Source of all values: a machine-learned model estimating the named method's output, not calculations or measurements. Some random noise has been added.

The value we adopt for the estimated HSE06 association energy (energy released on pairing, with all species neutral) of the 1NN complex of H on a host lattice site with the N_i defect in germanium is 2.8 eV.
Estimated HSE06 predicts the binding energy (drop in energy from two distant neutral defects to one neutral pair) for the Ag_i defect immediately neighbouring one Ta atom in an interstitial position in Si (Fd-3m) to be 0.45 eV.
For the binding energy (neutral pair relative to its separate neutral parts, positive if bound) of the nearest-neighbour pair of the Mn_Ge substitutional defect and a single F interstitial in SiGe, estimated HSE06 yields about 1.05 eV.
Estimated HSE06 puts the pair dissociation energy (energy needed to split the neutral pair into isolated neutral defects) for the nearest-neighbour pair of an interstitial Pt atom and Cu at an interstitial site in Ge at about 1.3 eV.
Estimated HSE06 neutral complex binding energy for a defect pair in Ge (Fd-3m) with O occupying one Ge site next to Y on a host lattice site: about 3.3 eV.
Estimated HSE06 | the complex formed when one vanadium atom in an interstitial position joins a cluster of one P substituted next to a vacancy in silicon | neutral-interstitial binding energy | 3.3 eV
Question: For As at a site normally held by Ge in the first coordination shell of the Br_Ge substitutional defect in Ge (Fd-3m), what is the defect-pair binding energy (all species neutral, positive for attraction) in estimated HSE06? Answer: 1.15 eV.
As for the nearest-neighbour configuration of Ca on a host lattice site and an interstitial Nb atom in silicon, the binding energy (drop in energy from two distant neutral defects to one neutral pair) with estimated HSE06 comes out at 2.7 eV.
Within the estimated HSE06 approximation, the pair binding energy (energy of the isolated neutral defects minus that of the neutral pair) for silicon with the Fe interstitial sitting right next to one P atom in place of a host Si atom takes the value about 0.70 eV.
At the estimated HSE06 level, the interstitial trapping energy for a single Ta interstitial trapped by a cluster of one N substituted next to a vacancy in Ge (remark: all defects neutral) is about 4.98 eV.
Note that the estimated HSE06 neutral-pair binding energy for a monovacancy next to a substitutional Mn atom in Si (Fd-3m) is 2.2 eV.
The short answer is that the estimated HSE06 defect-pair binding energy for the first-neighbour pair formed by a substitutional Na atom and the Al-on-Si substitution in Si (Fd-3m) (remark: all defects neutral) is 0.99 eV.
With the estimated HSE06 functional, the neutral complex binding energy for one Fe atom in an interstitial position and substitutional Na on the Si site in adjacent positions in the Si (Fd-3m) lattice works out to 2.3 eV.
